Surrogate-model predictions

{"compound": "monoclinic HfO2", "system": "nearest-neighbour pair of P at a site normally held by Hf and a single C interstitial", "method": "ML-HSE06", "binding energy (positive if they attract) (P_Hf(-1) + C_i(-2) → P_Hf–C_i(-3)) [eV]": 1.87}
{"compound": "α-Al2O3", "system": "magnesium substituting for aluminum next to a Sn_Al substitution", "method": "estimated HSE06", "binding energy at E_F = the conduction band's bottom [eV]": -0.31}